Surrogate-model predictions for possibly hypothetical materials (not simulated directly):

With ML-r²SCAN+rVV10, we obtain for an isolated Cu solute atom in P (P63/mmc, #194) a dissolution energy from the elemental solute of 1.0 eV.
Calculations on amorphous Fe55Pb45 oxide with ML-r²SCAN+rVV10 (remark: a learned potential made the glass) yield a formation energy relative to the pure elements of -1.7 eV atom⁻¹.
With ML-r²SCAN+rVV10, we obtain for AgCl3CsTl (P21/m, #11) a predicted energy band gap of 3.0 eV.
With ML-r²SCAN+rVV10, we obtain for FIn2La6N (Fm-3m, #225) a modulus of rigidity (G) of 39 GPa.
With ML-DFT (r2SCAN), we obtain for non-crystalline AlGaON (25.3 at.% Al, 19.1 at.% Ga, 33.3 at.% O and 22.2 at.% N) (remark: a learned potential made the glass) an energy of formation (E_form) of -2.0 eV atom⁻¹.
With ML-r²SCAN+rVV10, we obtain for non-crystalline magnesium oxide (remark: a learned potential made the glass) a density of 3.0 g/cm3.
With ML-DFT (r2SCAN), we obtain for the (103) Ge2MnZn surface (P4/nmm, #129) a vacuum work function of 4.3 eV.
Calculations on the (21-1) O8Ti3Zr surface (P2/c, #13) with ML-r²SCAN+rVV10 yield a surface formation energy of 1.3 J m-2.
Calculations on Ni on Ga2AsSb(001) with ML-DFT (r2SCAN) yield an interfacial energy γ of 0.6 J m-2.
With ML-r²SCAN with HSE06 band edges, we obtain for an aluminum-on-indium antisite defect (Al_In) in Al2As3In (Imm2, #44) (growth conditions most conducive to defect formation) (remark: further charges may be stable) a defect formation energy at mid-gap of 0.0 eV.
Calculations on GaMg2Rh (P63/mmc, #194) with ML-DFT (r2SCAN) yield a plasma energy ħω_p of 5.7 eV.
Calculations on Nd3O7Ta (Cmcm, #63) with ML-hybrid DFT (HSE06) yield an optical permittivity ε_opt of 4.2.